Calculated results with some random noise added

approximate r2SCAN run on HfO₂ [Pca2₁], Laᵢ diffusion, polar orthorhombic, q=+3 (remark: In r2SCAN a form with the displaced host atom further from the guest, or the host further rearranged, lies up to 0.3 eV below the lowest compact form; The r2SCAN search in 96 sites also met a path whose top is at only about 2.9 eV) finished: migration barrier E_m in the [0 0 1] direction = 2.62 eV
approximate HSE06 run on alpha-Al₂O₃, complex formed by a zirconium substitutional on aluminum and a hydrogen interstitial defect finished: complex binding energy ((Zr(Al)–Hᵢ)× from Zr(Al)• + Hᵢ′, energy released on pairing) = 2.42 eV